Throughout this document, values are a machine-learned model's estimates of what the named functional would produce, not calculations or measurements. Some random noise has been added.

If you need the complex binding energy (energy cost of separating the pair) for neutral pair from neutral constituents for a fluorine–aluminum defect pair (F_O–Al_i) in α-SnO (#129), ML-estimated hybrid DFT (HSE06) gives 0.0 eV.
According to ML-estimated hybrid DFT (HSE06), the binding energy of the complex (neutral defects, positive = bound) for Pt on Zr's site next to Se on O's site in monoclinic ZrO2 (P21/c) equals about 1.71 eV.
The ML-estimated hybrid DFT (HSE06) functional places the complex binding energy (isolated defects minus complex) for neutral pair from neutral constituents for Be on a lattice site paired with Pd in an interstitial position in diamond (carbon) at about 9.2 eV.
For the (Zr(i)–Au(i)) defect complex in 3C-SiC (#216), the E_bind (isolated defects minus complex) for neutral defects at the ML-estimated hybrid DFT (HSE06) level of theory is 3.22 eV.
ML-estimated hybrid DFT (HSE06) predicts the neutral complex binding energy for the Zr adatom in the first coordination shell of the P-on-Te substitution in monolayer MoTe2 to be about 0.9 eV.
The predicted pairing energy (isolated neutral defects minus neutral pair, positive if bound) for one Ru atom in place of a host W atom immediately neighbouring the Cr-on-W substitution in monolayer WSe2, using ML-estimated hybrid DFT (HSE06), is 1.17 eV.
Note on the complex formed by a substitutional Br impurity at the O site and Au at an interstitial site in cuprite copper(I) oxide: binding energy (positive if they attract) (between neutral defects) with ML-estimated hybrid DFT (HSE06) is 2.22 eV.
